Ti4MnCo2SiGe3 (P-43m); ML-r²SCAN; logarithmic volume derivative of the magnetic moment: 3.04
BeSiN2 (I-42d); ML-r²SCAN; piezoelectric stress coefficient e33 maximized over crystal orientation: 0.09 C/m2
LaNi3 (R-3m); ML-r²SCAN; ε″ (interband, 3 eV): 14.9
Hf4RuCu (P4/mmm); ML-r²SCAN; optical reflectivity R at 633 nm: 51.3 %
ZnGe (P-1); ML-r²SCAN; transverse sound velocity: 2.31 km s⁻¹
La3Ca3As4P2 (P-62m); ML-r2SCAN+rVV10 and r2SCAN; largest longitudinal piezoelectric voltage constant: 14 mV m/N
Mo(100)/WSi2(001) interface; ML-r2SCAN+rVV10; minimum interfacial distance: 2.44 angstrom
Y2FeSiGa4 (Amm2); ML-r²SCAN; elastic constant C66: 84.1 GPa
MoRhLa2 (P4/mmm); ML-r²SCAN; ε1 at 633 nm: -0.2
Rh(111)/Mo-terminated SrMoO3(001) interface; ML-r2SCAN+rVV10 (remark: this method failed a lab check); effective work of adhesion min(W_sep, 2γ_metal): 2.68 J m⁻²
a-(Ta2O5)0.308(SrO)0.462(Bi2O3)0.231; ML-r2SCAN+rVV10 (remark: a learned potential made the glass); mean bond distance: 2.272 angstrom
Cs2CeThCl8 (P-1); ML-r2SCAN+U shifted to the HSE06 gap; reciprocal dispersive power: 44.0